Calculated results with some random noise added

{"compound": "monoclinic HfO2", "space_group": "P2_1/c", "system": "Lu(Hf)–Mg(Hf)", "method": "approximate HSE", "remark": "the host may rearrange around Lu_Hf–Mg_Hf(-1)", "complex binding energy (> 0 is attractive) for (Lu(Hf)–Mg(Hf))^{-} from Lu(Hf)^{-} + Mg(Hf)^{0} [eV]": 0.2}